Estimated by a model fitted to DFT

Within ML-estimated HSE06, Zn on the Y site paired with an O interstitial in cubic Y2O3 is found to have a fixed-charge binding energy (q = -3) of -0.34 eV.

A complex of an Y_Hf substitution and a Be interstitial in Hf0.5Zr0.5O2 in hafnia's polar orthorhombic form, with Hf and Zr in alternate (001) planes was studied in ML-HSE06, where its binding energy of the neutral pair equals 3.63 eV.

Fe substituting for Zn paired with N replacing an O atom in wurtzite ZnO was studied in estimated HSE06, where its pair binding energy at total charge +3 equals 0.19 eV.

The Na_Al substitutional defect immediately neighbouring Be at a site normally held by Al in alpha-Al2O3 [R-3c] was studied in ML-estimated HSE06, where its binding energy (positive if they attract) (Fermi level at the conduction band's bottom) equals -0.78 eV.

Within ML-predicted HSE06, the O vacancy next to interstitial Cr in monoclinic HfO2 is found to have a binding energy for v_O(0) + Cr_i(-1) → v_O–Cr_i(-1) of 1.36 eV.

Substitutional In on the Zr sublattice paired with Sc at a Zr site in monoclinic ZrO2 was studied in ML-estimated HSE06, where its binding energy (positive if they attract) (In_Zr(-1) + Sc_Zr(-1) → In_Zr–Sc_Zr(-2)) equals -0.14 eV.

Within ML-estimated HSE06, interstitial Cu next to interstitial Cu in h-BN is found to have a binding energy (positive if they attract) (Fermi level at the conduction band's bottom) of 0.27 eV.

Within ML-predicted HSE06, one Na atom in an interstitial position paired with Te substituting for Si at nearest-neighbour distance in silicon is found to have an equilibrium binding energy at the conduction band's bottom of 0.41 eV.

Within ML-predicted HSE06, a nearest-neighbor pair of Sc substituting for Mo and C substituting for S in 2H-MoS2 [P63/mmc] is found to have a binding energy for C_S(0) + Sc_Mo(-1) + h⁺ → C_S–Sc_Mo(0) of 0.67 eV.

Within surrogate HSE06, Ag on the C site paired with interstitial Li in 4H-SiC [P63mc] is found to have a pair binding energy for a Fermi level at mid-gap of 1.54 eV.

Within ML-predicted HSE06, Zr on the Ga sublattice adjacent to the Cl_i defect in β-Ga2O3 is found to have a complex binding energy, Zr_Ga(+1) + Cl_i(-1) → Zr_Ga–Cl_i(0) of 0.98 eV.

Within ML-HSE06, a complex of Nb on the Hf site and S on the O site in hafnon, HfSiO4 is found to have an equilibrium binding energy at the valence band's top of -1.22 eV.

A nearest-neighbor pair of Zn replacing an Al atom and Mn substituting for Al in wurtzite AlN was studied in estimated HSE06, where its binding energy (attraction positive) for Mn_Al(+1) + Zn_Al(-1) → Mn_Al–Zn_Al(0) equals 0.71 eV.

Within ML-HSE06, a Hf atom occupying a Ga site paired with a K_i interstitial in wurtzite GaN is found to have a neutral binding energy of -0.35 eV.

Within estimated HSE06, the H_i defect directly beside an interstitial Co atom in bulk 2H-WS2 is found to have a binding energy with the Fermi level at the valence band's top of -0.24 eV.

A complex of the Mg_Ga substitutional defect and substitutional Ti on the Ga site at nearest-neighbour separation in zinc-blende GaAs was studied in ML-estimated HSE06, where its binding energy for Mg_Ga(-1) + Ti_Ga(+1) → Mg_Ga–Ti_Ga(0) equals 0.34 eV.

A nearest-neighbor pair of a Mg atom occupying a Si site and a Be_Zr substitution in zircon (ZrSiO4) was studied in estimated HSE06, where its binding energy with pair and constituents neutral equals 2.04 eV.

Within ML-predicted HSE06, one F atom in place of a host C atom and a vacancy on the C sublattice side by side in cubic diamond (C) is found to have a binding energy (positive if they attract) (F_C(-2) + v_C(-1) → F_C–v_C(-3)) of 3.38 eV.

The first-neighbour pair formed by Ge at a site normally held by Si and Cu at an interstitial site in α-quartz SiO2 [P3221] was studied in ML-HSE06, where its binding energy of the neutral pair equals 1.27 eV.

The Re_B-H_i pair in zinc-blende BAs was studied in estimated HSE06, where its binding energy (positive if they attract) (Re_B(+1) + H_i(0) → Re_B–H_i(+1)) equals 1.56 eV.

A complex of Ti on the Ge site and Zn in place of one Ge atom in diamond-cubic Ge was studied in ML-estimated HSE06, where its fixed-charge binding energy for Ti_Ge(0) + Zn_Ge(-2) → Ti_Ge–Zn_Ge(-2) equals 0.03 eV.

The Mg_Ge-Sr_Ge pair in argutite (GeO2) was studied in surrogate HSE06, where its binding energy (positive if they attract) (Fermi level at mid-gap) equals -0.26 eV.

Within surrogate HSE06, the Be_In substitutional defect paired with Te substituting for O at nearest-neighbour distance in bixbyite In2O3 [Ia-3] is found to have a binding energy with pair and constituents neutral of 1.87 eV.